Surrogate-model predictions

[surrogate r²SCAN+rVV10] cubic RuAl (110) deposited on tetragonal MnAl (201): ideal work of separation = 3.5 J m⁻²
[surrogate r²SCAN+rVV10] body-centered cubic W (111) deposited on orthorhombic YSi (010): ideal work of separation = 3.6 J m⁻²
[surrogate r²SCAN+rVV10] cubic CeO2 (110) deposited on rhombohedral RbSmO2 (10-14): ideal work of separation = 1.2 J m⁻²
[surrogate r²SCAN+rVV10] bct In (101) deposited on tetragonal Nb5Si3 (101): ideal work of separation = 2.5 J m⁻²